Neural-network predictions for possibly hypothetical materials (not simulated directly):

With ML-HSE06, we obtain for Ba2SiTe2Se2 (space group P3m1, #156) an ε_inf of 5.62.
With ML-HSE06 + spin-orbit coupling, we obtain for the In0.5625Al0.4375As0.8125P0.1875/InP0.5625As0.4375 heterojunction grown on InP(110) (remark: this method failed a lab check) a ΔEv (In0.5625Al0.4375As0.8125P0.1875 relative to InAs0.4375P0.5625) of -0.15 eV.
Calculations on an indium-on-sodium antisite (InNa) in ordered NaInTe0.5Se1.5 (space group C2, #5) with ML-r²SCAN+rVV10 with HSE06 band edges (remark: further charges may be stable) yield a (1+/0) CTL above the VBM of 1.58 eV.
Calculations on LaMnTeO6 (space group R-3m, #166) with ML-r²SCAN+U yield a bulk elastic modulus of 136 GPa.